Estimates for ideal, clean interfaces

R-3m RbNdSe2(10-14) on F-43m HfPdSn(110) was studied in ML-r²SCAN+rVV10, where its work of separation per unit area equals 1.13 J/m^2. the P6_3/mcm Zr5Si3 (10-10)/P4_2/mnm MoO2 (100) interface was studied in ML-r²SCAN+rVV10, where its work of separation per unit area equals 3.04 J/m^2. Within ML-r²SCAN+rVV10, Fm-3m Rh(110) on Pm-3n Mo3Ge(100) is found to have a work of separation per unit area of 5.64 J/m^2. Within ML-r²SCAN+rVV10, the Fm-3m ScSb (100)/Pm-3m LaCd (100) interface is found to have a work of separation per unit area of 1.56 J/m^2. Within ML-r²SCAN+rVV10, the Cmcm NiB (111)/I4_1/amd Mo2N (001) interface is found to have a work of separation per unit area of 3.36 J/m^2. Within ML-r²SCAN+rVV10, Fm-3m SnTe(100) on Cm B4C(010) is found to have a work of separation per unit area of 2.82 J/m^2. Within ML-r²SCAN+rVV10, the Pna2_1 ZnCl2 (100)/R-3m CaUO4 (01-12) interface is found to have a work of separation per unit area of 0.84 J/m^2. Within ML-r²SCAN+rVV10, the Pa-3 CuS2 (100)/I4/mmm NbGa3 (001) interface is found to have a work of separation per unit area of 2.22 J/m^2. Within ML-r²SCAN+rVV10, the F-43m SiC (110)/R-3m AgScO2 (01-12) interface is found to have a work of separation per unit area of 2.49 J/m^2. the Pnma Cr3C (010)/P6_322 Ni3N (0001) interface was studied in ML-r²SCAN+rVV10, where its work of separation per unit area equals 5.66 J/m^2. the P4_2/mnm Ti2N (210)/P2_1/m Pt6Si5 (001) interface was studied in ML-r²SCAN+rVV10, where its work of separation per unit area equals 4.03 J/m^2. the Pnma Ca2Ge (100)/P6_3/mmc WSe2 (0001) interface was studied in ML-r²SCAN+rVV10, where its work of separation per unit area equals 0.65 J/m^2. P4/mmm NbRu(101) on F-43m CdS(100) was studied in ML-r²SCAN+rVV10 (remark: this method failed a lab check: work of separation), where its work of separation per unit area equals 2.34 J/m^2. the MoO2 (100)–V (110) interface was studied in ML-r²SCAN+rVV10 (remark: this method has passed no lab check, and failed one on pairs that react), where its interface separation energy equals 3.95 J/m^2. P6/mmm ScB2(10-11) on Fm-3m ZrB12(111) was studied in ML-r²SCAN+rVV10, where its work of separation per unit area equals 4.28 J/m^2. Within ML-r²SCAN+rVV10, the Ccce AuSn4 (010)/P6/mmm HfB2 (10-11) interface is found to have a work of separation per unit area of 1.94 J/m^2. Within ML-r²SCAN+rVV10, Fm-3m Cu(111) on I-4 Ni3P(110) is found to have a work of separation per unit area of 3.05 J/m^2. the I4/mmm Gd2BiO2 (001)/Fd-3m YPt2 (100) interface was studied in ML-r²SCAN+rVV10, where its work of separation per unit area equals 2.93 J/m^2. the P4_2/mnm TaO2 (110)/I4/mcm Mo2B (101) interface was studied in ML-r²SCAN+rVV10, where its work of separation per unit area equals 2.66 J/m^2. the I4_1/amd ScVO4 (101)/P-3m1 MgBr2 (0001) interface was studied in ML-r²SCAN+rVV10, where its work of separation per unit area equals 0.29 J/m^2. Within ML-r²SCAN+rVV10, the Fd-3m LuIr2 (111)/R-3m GaGeTe (0001) interface (remark: this method failed a lab check: work of separation) is found to have a work of separation per unit area of 1.33 J/m^2. the R-3m KHoS2 (10-14)/R-3m Bi2Te3 (0001) interface was studied in ML-r²SCAN+rVV10, where its work of separation per unit area equals 0.31 J/m^2. the α-cristobalite-type SiO2 (111)–TiN (001) interface was studied in ML-r²SCAN+rVV10 (remark: this method failed a lab check: a work of adhesion's change between two substrates), where its interface separation energy equals 1.52 J/m^2. Within ML-r²SCAN+rVV10, the Im-3m W (110)/I4/m Ga2Te5 (100) interface (remark: this method failed a lab check: work of separation) is found to have a work of separation per unit area of 2.49 J/m^2.